ML-HSE06+D3 predicts that Ca7V3N9 in P21/m has a predicted band gap of 1.35 eV.

ML-HSE06 hybrid DFT gives ScSnOS2 in P4/nmm, #129 a predicted band gap of 0.00 eV.